Estimates, from a fitted model

For each compound: ML-estimated bandgap [electron volts]; ML-estimated ΔH_f [eV/atom]; ML-estimated static relative permittivity; ML-estimated volume modulus [GPa]; ML-estimated Young's modulus [gigapascals]
SrHCl0.9F0.1: 4.82 -1.9 9.1 42.0 61
Zn$_3$As$_2$Se$_6$: 1.75 -0.48 13.4 32.1 44.0
Ga$_2$Te$_{0.2}$Se$_{1.8}$O$_7$: 4.33 -1.5 10.5 41.5 60
Tb$_2$Zr$_{1.98}$Ti$_{0.02}$O$_7$: 4.57 -3.8 35.1 171 232
Cd$_3$As$_{0.8}$P$_{1.2}$: 0.28 -0.20 22.1 60 60
Fe2Se0.8Te0.2S: 0.71 -0.45 14.5 44.5 62
CsAl0.03Ga0.97Se2: 2.80 -1.2 7.9 18.6 21.9
BaTl$_2$GeS$_4$: 2.55 -1.0 19.2 28.2 33.0
TaO$_4$: 3.34 -2.0 13.9 54 95
Cd$_{1.84}$Fe$_{0.16}$H$_3$ClO$_3$: 3.40 -1.2 9.0 48.2 46.0
SrIn$_{1.98}$Ti$_{0.02}$O$_4$ (Pnma, #62): 3.75 -2.3 14.0 150 171
Cd$_{0.28}$Ga$_{0.8}$Sb$_{0.72}$Te$_{0.2}$: 0.73 -0.24 15.2 54 68
SrGeOSe$_2$: 2.98 -1.6 9.7 37.0 48.8
SrCs2GeSe4: 2.66 -1.4 9.1 19.3 23.6
Hg$_{0.05}$SPb$_{0.95}$ (Fm$\bar{3}$m, #225): 0.47 -0.48 213 53 71
Fe(NCSe)$_2$: 3.00 0.22 6.7 21.0 30.0
La1.98Y0.02O3: 5.48 -3.7 23.0 112 118
CsPr$_9$(Cd$_2$Te$_9$)$_2$: 1.24 -1.4 16.3 34.7 43.8
AgF$_{0.9}$Cl$_{0.1}$: 2.83 -1.1 9.8 64 30.6
SnS$_{1.07}$Se$_{0.93}$: 1.63 -0.48 15.1 31.7 49.3
BiSCl$_{0.15}$Br$_{0.85}$: 1.88 -0.59 46.4 27.7 33.8
SmAlSb2O8: 3.81 -2.5 13.2 164 205
CsLuCdSe3: 2.53 -1.5 11.3 24.9 37.5
Sr$_{0.75}$Ca$_{2.25}$Mo$_2$O$_9$: 3.84 -2.8 10.2 72 94
MgFe$_4$CuO$_8$ (Fd$\bar{3}$m, #227): 1.69 -1.8 15.1 167 165
Na3TaS4: 3.08 -1.3 9.7 23.9 27.3
NaSb$_5$Se$_8$: 1.06 -0.37 72 34.0 37.7
Fe2.41In0.07Ga0.28O4: 2.25 -1.8 19.4 201 193
Sn$_{0.9}$Zr$_{0.1}$PbS$_3$ (Pnma, #62): 1.09 -0.59 34.0 38.4 52
Ca$_3$La$_2$TeO$_9$: 4.19 -3.0 18.7 127 154
Er$_{0.06}$AlTl$_{0.94}$Se$_2$: 1.97 -0.9 24.2 29.2 39.5
ZnC$_2$Se$_2$O$_6$F$_6$: 5.98 -1.5 5.6 19.3 32.9